Approximate values from a learned model for known or invented materials (not calculations):

Task: estimate the ML-DFT (r2SCAN) result for Sn6Cu3Mg3RbK2 in No. 164.
Answer: reflectance (550 nm) 47 %

Task: estimate the ML-DFT (r2SCAN) result for CaLa2Sn3B3Pd3Pt6 in No. 160.
Answer: reflectance (550 nm) 47 %

Q: What does ML-r2SCAN+rVV10 give for PtSr2As3 in No. 69?
A: The reflectance (550 nm) is 43 %.

Q: What does ML-DFT (r2SCAN) give for YNbCuGe2 in I4mm?
A: The reflectance (550 nm) is 48 %.

Q: What does ML-DFT (r2SCAN) give for Ca6Ga4PtAu22 in P-4m2?
A: The reflectance (550 nm) is 62 %.

Q: What does ML-DFT (r2SCAN) give for Ga16Pt3Ca4 in No. 123?
A: The reflectance (550 nm) is 64 %.

Q: What does ML-DFT (r2SCAN) give for GaAl8Nb28Ti3 in No. 107?
A: The reflectance (550 nm) is 57 %.

Task: estimate the ML-DFT (r2SCAN) result for W5La6Zr in No. 71.
Answer: reflectance (550 nm) 56 %

Task: estimate the ML-DFT (r2SCAN) result for Ti6BP2 in No. 189.
Answer: reflectance (550 nm) 52 %

Q: What does ML-r2SCAN+rVV10 give for Bi2La2Ca in No. 139?
A: The reflectance (550 nm) is 37 %.

Q: What does ML-DFT (r2SCAN) give for SiSbPd7 in I4/mmm?
A: The reflectance (550 nm) is 62 %.

Task: estimate the ML-DFT (r2SCAN) result for AuPt4La2Sb3 in No. 115.
Answer: reflectance (550 nm) 47 %

Q: What does ML-DFT (r2SCAN) give for Ca2ScPt7Si3 in I-4m2?
A: The reflectance (550 nm) is 57 %.

Task: estimate the ML-DFT (r2SCAN) result for Ni8Zn3Mg9La4 in No. 123.
Answer: reflectance (550 nm) 60 %

Task: estimate the ML-DFT (r2SCAN) result for ZnAu4Y2Sc in No. 166.
Answer: reflectance (550 nm) 50 %

Q: What does ML-DFT (r2SCAN) give for MgRuGa2 in Cmcm?
A: The reflectance (550 nm) is 51 %.